| compound | symmetry | theory | remark | result |
|---|---|---|---|---|
| WO₁.₅₉₅N₀.₉₃₇ glass | - | ML-r2SCAN+rVV10 | a learned potential made the glass | E_form -1.61 eV/atom |
| Ni₂Ge on 4H-SiC(0001̄) | - | ML-r2SCAN with HSE06 band edges | this method failed a lab check | n-type Schottky barrier 1.18 eV |
| orthorhombic lithium cadmium tin sulfide Li₂CdSnS₄ | C222₁, #20 | ML-DFT-HSE06 | - | predicted band gap 3.11 eV |
| P₀.₄₃Ta₀.₃₇Y₀.₂O₁.₈₇₉N₀.₂₈₁ glass | - | ML-DFT-r2SCAN | a learned potential made the glass | E_form -2.75 eV/atom |